# Learned estimates of DFT results (not calculations)

According to ML-r²SCAN+rVV10 shifted to the HSE06 gap, OsTl₂Cl₆ (No. 139) has a refractive index at 589 nm (across c) of 2.29.
According to ML-r²SCAN shifted to the HSE06 gap, Ag2MgGeTe4 (I-4) has a refractive index at 589 nm (across c) of 3.17.
According to ML-r²SCAN shifted to the HSE06 gap, RbCoZnH6 (P312) has a refractive index at 589 nm (across c) of 1.92.
At the ML-r²SCAN+rVV10 shifted to the HSE06 gap level, TcAgKCl₆ (No. 163) shows a refractive index at 589 nm (across c) of 2.06.
At the ML-r²SCAN+rVV10 shifted to the HSE06 gap level, Y₂ZnC₈N₈ (No. 164) shows a refractive index at 589 nm (across c) of 1.66.
According to ML-r²SCAN shifted to the HSE06 gap, MoMn₂O₅ (No. 141) has a refractive index at 589 nm (across c) of 2.21.
At the ML-r²SCAN shifted to the HSE06 gap level, BiLiSe₂ (No. 166) shows a refractive index at 589 nm (across c) of 4.31.
At the ML-r²SCAN+U shifted to the HSE06 gap level, VZnSrF₆ (No. 149) shows a refractive index at 589 nm (across c) of 1.48.